crystal & symmetry & case & method & remark & result \\
\hline
orthorhombic ordered Ba$_{0.5}$Ca$_{0.5}$PtAs & Pnma, orthorhombic & - & ML-r²SCAN & - & predicted band gap 0.00 eV \\
monoclinic Mg$_{5}$In$_{6}$ & C2/m, monoclinic & - & ML-r²SCAN & - & unscreened plasma frequency ω$_{p}$ from the r²SCAN functional 6.69 eV \\
amorphous Si62B28Ca10 oxynitride with 62% N & - & - & ML-r²SCAN with HSE06's shift & a learned potential made the glass; this method failed a lab check & predicted Tauc gap 4.81 eV \\
Tb2Pd6GaAl9 & P3 & - & ML-GGA-PBEsol & 4f levels left out & predicted band gap 0.00 eV \\
rhombohedral K$_{4}$CdBi$_{2}$ & R$\bar{3}$m, rhombohedral & Cu$_\text{Bi}$ defect & ML-HSE & further charges may be stable & (+/0) thermodynamic transition level above the valence band edge 0.28 eV \\
a-Ge$_{20}$Sb$_{29}$Se$_{40}$S$_{11}$ & - & - & ML-r²SCAN+rVV10 & a learned potential made the glass & mass density ρ$_{m}$ 4.84 g/cm^3 \\
rhombohedral Ti$_{3}$Zn$_{2}$S$_{2}$Sb$_{4}$ & R$\bar{3}$m, rhombohedral & - & ML-r²SCAN & - & predicted band gap 0.00 eV \\
TlLaTe2 & R-3m & - & ML-HSE & - & electronic dielectric constant 8.3 \\
orthorhombic SrMgZnP$_{2}$ & Cmc2$_{1}$, orthorhombic & - & ML-HSE & - & electronic dielectric constant 8.02 \\
palmierite-type Ba$_{3}$P$_{2}$O$_{8}$(0001)/cubic ZnS(100) stack & - & - & ML-r²SCAN+rVV10 & this method failed a lab check & interface separation energy 0.62 J/m² \\
a-Al$_{0.76}$Si$_{0.19}$Hf$_{0.05}$O$_{0.513}$N$_{0.738}$ & - & - & ML-r²SCAN with HSE06's shift & a learned potential made the glass; this method failed a lab check & predicted Tauc gap 4.31 eV \\
monoclinic Sc$_{6}$BiAg$_{3}$As$_{2}$ & C2/m, monoclinic & - & ML-r²SCAN & - & Drude plasma frequency 2.37 eV \\
SiN2 & Pa-3 & (100) surface & ML-r²SCAN & - & surface energy per unit area 2.45 J/m² \\
amorphous As65La26Y9 oxynitride with 36% N & - & - & ML-r²SCAN & a learned potential made the glass & energy of formation -1.92 eV per atom \\
amorphous Ag22Bi27Te47Se4 & - & - & ML-r²SCAN+rVV10 & a learned potential made the glass & mass density ρ$_{m}$ 7.25 g/cm^3 \\
TiIr$_{3}$/diamond(111) metal-semiconductor junction & - & - & ML-r²SCAN with HSE06 band edges & this method failed a lab check & Schottky barrier to the conduction band 4.29 eV \\
Y3Nb on amorphous Al2O3 with 2 O/nm² between them & - & - & ML-r²SCAN & a learned potential made the glass; this method failed a lab check & gate electrode EWF 3.34 eV \\
rhombohedral Sr$_{2}$Rh$_{3}$Gd & R$\bar{3}$m, rhombohedral & (10$\bar{1}$1) facet & ML-RPBE & - & RPBE ΔE$_{ads}$(*H) -0.65 eV \\
tetragonal AgTaIn$_{4}$ & P4/nbm, tetragonal & (110) facet & ML-r²SCAN & - & work function Φ 4.08 eV \\
orthorhombic Sc$_{3}$NiSi$_{4}$ & Immm, orthorhombic & neutral V$_\text{Si}$ defect, silicon-rich environment & ML-r²SCAN & - & E$_{form}$ 1.97 eV \\
C15 NdMg$_{2}$(111)/bcc Nb(110) stack & - & - & ML-r²SCAN+rVV10 & this method failed a lab check & interface separation energy 2.62 J/m² \\
monoclinic BiSc$_{2}$Al(BO$_{3}$)$_{4}$ & C2, monoclinic & neutral V$_\text{Sc}$ defect, scandium-rich environment & ML-r²SCAN & - & E$_{form}$ 14.21 eV \\
amorphous Bi55Ba36Hf9 oxide & - & - & ML-r²SCAN+rVV10 & a learned potential made the glass & elastic modulus (E) 37.1 GPa \\
ML PtSe$_{2}$/NiAl(110) & - & - & ML-r²SCAN+rVV10 with HSE06 band edges & this method failed a lab check & Schottky barrier to the conduction band 1.02 eV \\
Y2Zr2O7 & P-1 & neutral O vacancy, O-rich & ML-r²SCAN & - & E$_{form}$ 6.46 eV \\
trigonal Ni$_{3}$Dy$_{2}$SnTe$_{6}$ & P3m1, trigonal & - & ML-r²SCAN+rVV10 & - & shear modulus G 25.6 GPa \\
trigonal BaAlPbH & P3m1, trigonal & - & ML-HSEsol & without LO-TO splitting & ω$_{max}$(Γ) 1400 cm-1 \\
SiO$_{2}$ covered by W$_{3}$Mn & - & - & ML-r²SCAN & a learned potential made the glass; this method failed a lab check & gate electrode EWF 4.20 eV \\
a-Si$_{7}$B$_{55}$N$_{21}$H$_{17}$ (at.%, density 1.802 g/cm³) & - & - & ML-r²SCAN+rVV10 & a learned potential made the glass & formation energy E$_{f}$ -0.31 eV per atom \\
cubic YB$_{12}$(111)/cubic TiN(100) stack & - & - & ML-r²SCAN+rVV10 & this method failed a lab check & interface separation energy 2.61 J/m² \\
amorphous SiO$_{2}$/HfO$_{2}$ with a mixed-oxide dipole layer (50% Ce, 50% Mo) & - & - & ML-r²SCAN & a learned potential made the glass; this method failed a lab check; the HfO2 is largely crystalline & threshold voltage shift -0.477 V \\
C2/m Al2O3(100) on P-31m Ta2N(0001) & - & - & ML-r²SCAN+rVV10 & this method failed a lab check & interface separation energy 1.83 J/m² \\